formula, space group, functional, interband ε2 (0.75 eV)
NiIr₂Ag, "I-4m2, no. 119", ML-r2SCAN, 88
PtAlCu, "P3m1, no. 156", ML-r2SCAN, 27.4
Zr₂AgCa₃, "Amm2, no. 38", ML-r2SCAN, 45.5
La₂Rh₄BiSb₃, "Cm, no. 8", ML-r2SCAN, 33.6
Tm2Ni2Ca, P4/mbm, ML-r2SCAN, 49.7
LaTaAu₂Ga₂, "P-6m2, no. 187", ML-r2SCAN, 30.2
Pt2Si3Ga, R-3m, ML-r2SCAN, 30.2
Tl₃Ir₅Te₁₀, "C2/m, no. 12", ML-r2SCAN, 15.0
YCu₆Al₄, "P-6m2, no. 187", ML-r2SCAN, 56
IrPd₃Sn₄, "P4/mmm, no. 123", ML-r2SCAN, 35.7
Ta₄CoNi, "I422, no. 97", ML-r2SCAN, 70
La2Pt4MgGa3, P-4m2, ML-r2SCAN, 52
NaLi₄Mg₄Cu₂, "I-43m, no. 217", ML-r2SCAN, 47.8
LaMgAl, "P-62m, no. 189", ML-r2SCAN, 44.4
Sc3RhPt2, Cmmm, ML-r2SCAN, 16.1
Pd5PtGa2, Pbam, ML-r2SCAN, 28.0
Zr₆Sc₄RuPt₃, "R3, no. 146", ML-r2SCAN, 50.4
Sc₄BeB₆, "Cmmm, no. 65", ML-r2SCAN, 23.7
Sc4IrZn2Ge, R-3m, ML-r2SCAN, 34.8
Sr₃Ca₂Zn₄Ge₁₂P₂, "P-6m2, no. 187", ML-r2SCAN, 8.7
Cu6FO8, Fm-3m, ML-r2SCAN, 9.1
Zr₁₀RhRuSb₄, "I422, no. 97", ML-r2SCAN, 56
Pd5CuSn4, P4/mmm, ML-r2SCAN, 48.2
Ba2Ru2Ge2N, C2/m, ML-r2SCAN, 20.5
TiTaMoRh, F-43m, ML-r2SCAN, 47.0
Mg₃ZnIn₁₂, "P4/mmm, no. 123", ML-r2SCAN, 120
Ag₅Ni₄Si₆, "Immm, no. 71", ML-r2SCAN, 42.2
La3Pt2In9, Immm, ML-r2SCAN, 39.8
ZrPdGa, "Pnma, no. 62", ML-r2SCAN, 38.6
Sc₄IrSr₂Li, "R-3m, no. 166", ML-r2SCAN, 39.7
La₃Mg₂Al₃, "Cmcm, no. 63", ML-r2SCAN, 45.2
V₂Ga₂Fe₃W₅, "P4/mbm, no. 127", ML-r2SCAN, 58